Machine-learning estimates, not calculations

compound	symmetry	system	functional	remark	result
HfO2	Pca21	substitutional As on the Hf site as a nearest neighbour of the Si_O substitutional defect	ML-estimated HSE06	shallow levels aren't counted	position of the +1/-1 level above the VBM 3.26 eV
rutile SnO2	P42/mnm	single Ge atom replacing Sn and In substituting for Sn side by side	estimated HSE06	shallow levels aren't counted	transition level for +1/0 relative to the VBM 0.26 eV
alpha-quartz SiO2	P3221	nearest-neighbor pair of Na in place of one Si atom and C at a Si site	ML-estimated HSE06	shallow levels aren't counted	-1/-2 level, VBM-referenced 3.43 eV
HfZrO4	Pc	1NN complex of the N_O substitutional defect with the Ti-on-Zr substitution, an ordered alloy	ML-predicted HSE06	shallow levels aren't counted	+3/+1 thermodynamic level (from VBM) 1.98 eV
β-Si3N4	-	interstitial Li directly beside C substituting for N	ML-predicted HSE06	shallow levels aren't counted	+2/+1 charge-state transition energy above the VBM 0.38 eV
cubic Y2O3	Ia-3	complex formed by Ge incorporated on the Y sublattice and the vanadium interstitial	ML-predicted HSE06	shallow levels aren't counted	charge-state transition level (+1/0) referenced to the VBM 3.62 eV
sapphire (Al2O3)	-	Re-on-Al substitution immediately neighbouring a single Ti atom replacing Al	ML-HSE06	shallow levels aren't counted	thermodynamic +1/0 level above the valence band 4.51 eV
Ge-I	-	1NN complex of the Be_Ge substitutional defect with the Ga_Ge substitutional defect	estimated HSE06	shallow levels aren't counted	energy of the -1/-2 transition above the valence band top 0.21 eV
MgO	Fm-3m	interstitial Be next to interstitial Cr	ML-estimated HSE06	shallow levels aren't counted	+2/0 ionization level above the VBM 5.37 eV
wurtzite AlN	-	single Cd atom replacing Al immediately neighbouring an extra H atom between lattice sites	estimated HSE06	shallow levels aren't counted	0/-2 ionization level above the VBM 4.01 eV
wurtzite ZnO	P63mc	La on Zn's site next to Mo on Zn's site	estimated HSE06	shallow levels aren't counted	E(+3/+2) − E_VBM 1.41 eV
crystalline InGaZnO4, with Ga and Zn ordered in rows	-	Ag_Zn-Si_In pair	estimated HSE06	shallow levels aren't counted	E(+1/0) − E_VBM 0.8 eV
rutile GeO2	P42/mnm	Al_Ge-Te_O complex	surrogate HSE06	shallow levels aren't counted	thermodynamic +5/+3 level above the valence band 0.2 eV
bulk 2H-WS2	-	Ge_W-Si_W complex	surrogate HSE06	shallow levels aren't counted	transition level above valence band (-2/-3) 1.35 eV
monoclinic ZrO2	-	Na on Zr's site next to Re on Zr's site	estimated HSE06	shallow levels aren't counted	transition level above valence band (-1/-2) 3.43 eV
zinc-blende BN	-	Be on B's site next to Nb on B's site	surrogate HSE06	shallow levels aren't counted	position of the +1/0 level above the VBM 3.45 eV
hexagonal La2O3	P-3m1	I on the O site next to a Ti_La substitution	ML-HSE06	shallow levels aren't counted	E(+6/+4) − E_VBM 0.26 eV
zircon-type ZrSiO4	-	single Zn atom replacing Zr next to C occupying one O site	ML-predicted HSE06	shallow levels aren't counted	energy of the +2/0 transition above the valence band top 3.27 eV
3C-SiC	-	Al on C's site next to interstitial N	ML-HSE06	shallow levels aren't counted	location of ε(+1/0) above the valence band edge 1.11 eV
bixbyite In2O3	-	complex of Mn at an interstitial site and the O vacancy at nearest-neighbour separation	surrogate HSE06	shallow levels aren't counted	+3/+2 charge-state transition energy above the VBM 1.67 eV
diamond (C)	-	sulfur in place of one carbon atom beside platinum in place of one carbon atom	ML-HSE06	shallow levels aren't counted	position of the +2/+1 level above the VBM 0.6 eV
2H-WSe2	-	Sr_W substitution next to a titanium atom occupying a tungsten site	surrogate HSE06	shallow levels aren't counted	thermodynamic charge transition level (0/-1) from the valence band 0.33 eV
fluorite CaF2	-	first-neighbour pair formed by Al occupying one Ca site and a single Zr atom replacing Ca	ML-HSE06	shallow levels aren't counted	0/-1 level relative to the VBM 8.66 eV
zinc-blende GaAs	-	molybdenum replacing a gallium atom next to substitutional sulfur on the arsenic sublattice	ML-predicted HSE06	shallow levels aren't counted	ε(+2/+1) − E_V 0.34 eV